According to ML-r2SCAN meta-GGA, CaLaV₈Ga₂Fe₂Bi₂ [R3̄m, no. 166] has a formation energy with spin-orbit coupling of -0.17 eV/atom.
According to ML-HSE06 hybrid DFT, Cl on S's site in SrS3 [P-421m] (remark: further charges may be stable) has a transition level below conduction band (0/-1) of 1.36 eV.
According to ML-r2SCAN meta-GGA, Sr₃Al₂In₄ [C2/m, no. 12] has a bulk over shear modulus of 1.44.
At the ML-r2SCAN+rVV10 level, Tl₁₆Re₇SeI₄₈ [Fmm2, no. 42] shows a highest phonon frequency of 193 cm-1.
According to ML-r2SCAN meta-GGA, RaTeO₄ [I4₁/amd, no. 141] has a mean longitudinal polar phonon of 33.8 meV.
According to ML-r2SCAN meta-GGA, Lu₂Zn₂Bi [P4₂/mnm, no. 136] has a predicted band gap with spin-orbit coupling of 0.00 eV.
According to ML-r2SCAN+rVV10, orthorhombic MoO₃(100) with a cubic KBr(100) overlayer has an interface dipole of -0.71 eV.
According to ML-r2SCAN+rVV10, YCuSnIr [Immm] has a reflectance (550 nm) of 46.9 %.
At the ML-r2SCAN meta-GGA level, KAcGeO₄ [P4/nmm, no. 129] shows a predicted least direct gap of 3.86 eV.
According to ML-HSE06 hybrid DFT, Ba₁₂SrTi₂As₂O₂₈ [P2₁/c, no. 14] has a predicted least direct gap of 4.60 eV.
According to ML-r2SCAN meta-GGA, BaSm₃MgZn₃₈ [Pnma, no. 62] has a volume of 16.2 Å³ per atom.
At the ML-r2SCAN meta-GGA level, a neutral N vacancy in Zr₂₆Nb₂Mo₄C₁₉N₁₃ [P4/mmm, no. 123] shows a change of the net moment by a vacancy of 0.002 μB.
According to ML-r2SCAN meta-GGA, Ti₁₆Mn₂₁Cr₃Co₈ [P2/m, no. 10] has an interband ε2 (1.25 eV) of 32.9.
According to ML-r2SCAN meta-GGA, Li₃V₅O₈ [R3̄m, no. 166] has a Young's modulus of 230 GPa.
According to ML-r2SCAN+rVV10, K₆SrZn₃Sn₆Se₁₆ [P1̄, no. 2] has a magnetic moment of 0.000 μB per atom.
According to ML-r2SCAN meta-GGA, BaTi₄(PO₄)₆ [R3̄, no. 148] has a hole mass (along c) of 13.9 m_e.
At the ML-HSE06 hybrid DFT level, As4H8F4MoFr2O4Zn [P3121] shows a predicted least direct gap of 2.72 eV.
According to ML-r2SCAN+rVV10, RbPbSbBr₆ [P3̄1c, no. 163] has a density of 4.22 g/cm³.
At the ML-r2SCAN meta-GGA level, Nb₇Ru₆B₈ [Immm, no. 71] shows a unscreened plasma energy of free electrons of 2.93 eV.
According to ML-r2SCAN meta-GGA, La5Co4Si8S2 [Pnma] has a hydrostatic bulk modulus of 103 GPa.
According to ML-r2SCAN meta-GGA, Sr₅ErAl₃Co₄Cu [I4mm, no. 107] (remark: 4f moments left out) has a magnetisation of 0.007 T.
According to ML-r2SCAN meta-GGA, BaTm2MgO5 [Immm] (at 300 K) has a lattice thermal conductivity of 4.5 W/(m K).
At the ML-r2SCAN meta-GGA level, Cu₈Ga₂Ta [C2/m, no. 12] shows a daylight through a 10 nm film of 20.8 %.
At the ML-r2SCAN+rVV10 level, CaSrPdZn [R3m] shows an elastic constant (C44) of 9.2 GPa.
At the ML-r2SCAN+SOC level, K3SiSe3 [C2/m] shows a r2SCAN gap with the coupling of 2.97 eV.
At the ML-r2SCAN+rVV10 with HSE06 band edges level, a Sr vacancy in SrIn₂Se₄ [Fddd, no. 70] (defect formation energy minimized over growth conditions) (remark: further charges may be stable) shows a formation energy with Fermi level at valence band top (charge +1) of 1.96 eV.
According to ML-r2SCAN+U shifted to the HSE06 gap, TiNpO₄ [P1̄, no. 2] has a refractive index at 589 nm (along c) of 2.35.
At the ML-r2SCAN+rVV10 level, a neutral Nb vacancy in NbNi2Sb [I4/mmm] shows a change of the net moment by a vacancy of 0.006 μB.
At the ML-r2SCAN meta-GGA level, Sc₂Zr₃Ir [R3̄m, no. 166] shows a magnetic moment of 0.002 μB per atom.
According to ML-r2SCAN meta-GGA, SrAu₂In₂ [P4/nmm, no. 129] has a least unscreened plasma energy over polarisations of 3.73 eV.
According to ML-r2SCAN shifted to the HSE06 gap, CsBiB₄S₂O₆ [P1̄, no. 2] has a direct absorption at 589 nm of 0.0 per μm.
According to ML-r2SCAN meta-GGA, Ca₂Ge₅N₈ [Cc, no. 9] has a refractive index of 2.18.